Values estimated by a neural network for possibly hypothetical materials (not first-principles results):

Within ML-r2SCAN meta-GGA, SrLa2(CO3)4 (P-1) is found to have an estimated ∂Eg/∂(ln V) of -5.43 eV.
Within ML-HSE06 hybrid DFT, In2Al2Te3S (C2) is found to have an electronic polarizability αe of 42.5 Å³ per formula unit.
Rb2AuF5 (P4/mmm) was studied in ML-r2SCAN meta-GGA, where its cohesive energy Ec equals 3.30 eV per atom.
Within ML-r2SCAN meta-GGA, Zr6Fe7In16 (Fm-3m) is found to have an electron spin polarisation at εF of -13 %.
Within ML-r²SCAN+rVV10, Cs2TeS3 (P21/c) is found to have a net spin moment of 0.000 μB/atom.
Within ML-r2SCAN meta-GGA, the Pt-Al-Ga compound Pt12Al3Ga (P4/mmm) is found to have a cohesive energy with SOC of 5.35 eV per atom.
Within ML-r2SCAN meta-GGA, palladium indium sulfide (Pd8In2S) (P4/mmm) is found to have a DOS(EF) of 0.275 per eV per atom.
Within ML-r2SCAN meta-GGA, the La-Fe-Zn compound LaFe6Zn (P4/mmm) is found to have a vm of 2.51 km/s.
Within ML-r2SCAN meta-GGA, Pt2Ir4As3P (P-4m2) is found to have a solar absorptance of an opaque sample of 46.4 %.
potassium copper ruthenium chloride (KCu2RuCl8) (P-1) was studied in ML-r²SCAN+rVV10, where its ΔE to next CB (same spin) equals 0.15 eV.
Ba8AgP5 (I4/mmm) was studied in ML-r²SCAN+rVV10, where its κ_min equals 0.379 W m-1 K-1.
the Y-Zr-Rh compound Y3ZrRh4 (P4/mmm) was studied in ML-r2SCAN meta-GGA, where its absorptive part of the interband relative permittivity at 5 eV equals 10.4.